compound & symmetry & system & functional & remark & result \\
\hline
BaPd2O3 & I212121 & at 300 K & ML-r²SCAN & - & LTC along the c-axis 2.54 W m⁻¹ K⁻¹ \\
SnCO4 & P-4m2, #115 & - & ML-r²SCAN & - & maximum longitudinal piezoelectric voltage coefficient 32 mV m/N \\
LiNaZrCl6 & P-31c, #163 & - & ML-r²SCAN+rVV10 & - & hole mass parallel to the c-axis 2.91 m0 \\
Pd3P2S8 & P-3m1, #164 & substitutional arsenic on the sulfur site (As_{S}), growth conditions most conducive to defect formation & ML-r²SCAN+rVV10 with HSE06 band edges & further charges may be stable & formation energy E_f of the defect with charge 0 for a Fermi level at the top of the valence band 1.55 eV \\
Zn2HfO4 & P4322, #95 & - & ML-r²SCAN & - & m_e* in the ab plane 0.39 m0 \\
ZrAs2O7 & Pa-3, #205 & - & ML-r²SCAN + SOC & - & band gap E_g including spin-orbit coupling (r2SCAN) 4.75 eV \\
MnGe15W8O48 & C2 & - & ML-HSE06 & - & V/N 12.5 Å³/atom \\
Er3Se2F5 & Pnma, #62 & - & ML-r²SCAN & - & zero-point energy correction 39.8 meV atom⁻¹ \\
Sr4TaNb3N8 & R-3m, #166 & - & ML-r²SCAN & - & θ_Debye 591 K \\
Fe3Co20B6 & Fm-3m, #225 & - & ML-r²SCAN & - & B 225 GPa \\
YBi2O4Cl & P4/mmm, #123 & - & ML-r²SCAN & - & vibrational free energy at 298 K 8 meV atom⁻¹ \\
VFe2MoRh3Au & Cmmm, #65 & - & ML-r²SCAN & - & maximum plasma energy ħω_p 4.18 eV \\